compound  symmetry  case  functional  remark  result
tetragonal V₄As₃Pt₄NO₂₄  P4₂/mmc, #131  -  ML-DFT-r2SCAN  -  estimated band gap 0.65 eV
orthorhombic SrSi₂O₂N₂  Pbcn, #60  Li at the Sr position (Li(Sr))  ML-DD-RSH-CAM  further charges may be stable  transition level above valence band (0/-1) 1.53 eV
monoclinic ordered Tl₆Te₀.₂₅Se₀.₇₅C₃  P2₁, #4  -  ML-DFT-HSE06  -  estimated band gap 0.12 eV
SnNb2O7  Cc  -  ML-DFT-r2SCAN  -  electronic permittivity by r2SCAN 4.98